# ML estimates for known or invented materials

We ran ML-revTPSS on RuSc2 [P3_112] and found that its bulk modulus is 102 GPa.